Machine-learning estimates, not calculations

| Formula | Space group | Case | Method | Migration barrier [eV] |
|---|---|---|---|---|
| HfO2 | P21/c | interstitial Cd diffusion, monoclinic, charge +1 | ML-estimated r2SCAN | 2.31 |